Estimated by a model fitted to DFT

Calculations on a film of BaAgP(0001) on hexagonal BN(0001) with ML-r²SCAN+rVV10 yield a work of separation of 0.36 J/m².
With ML-r²SCAN+rVV10, we obtain for a film of AuSn(0001) on TiC(100) a work of separation of 1.92 J/m².
Calculations on a film of Pt(111) on Re(0001) with ML-r²SCAN+rVV10 yield a work of separation of 5.93 J/m².
With ML-r²SCAN+rVV10, we obtain for Cmcm ZrTe5(010) on Pm-3m TbMg(100) a work of separation of 2.35 J/m².
Calculations on Fd-3m TiW(110) [bcc (110)] on P63/mmc Mg(10-10) with ML-r²SCAN+rVV10 yield a work of separation of 2.33 J/m².
With ML-r²SCAN+rVV10, we obtain for I4/mmm Ca4P2O(001) on F-43m ThNiSn(110) a work of separation of 1.35 J/m².
With ML-r²SCAN+rVV10, we obtain for a film of InGaAs2(001) [zincblende (100)] on CaMg2As2(10-11) a work of separation of 0.8 J/m².
With ML-r²SCAN+rVV10, we obtain for a film of PtSi(011) on Ti2AlN(0001) a work of separation of 4.11 J/m².